These calculated values have been blurred a little, so none is exact

m-hafnium oxide, defect pair of a Hf monovacancy and Li at an interstitial site; approximate hybrid DFT (HSE06) (remark: the host may rearrange around v_Hf–Li_i(0); the host may rearrange around v_Hf(0)); binding energy of the complex (energy cost of separating the pair) for neutral defects 5.82 eV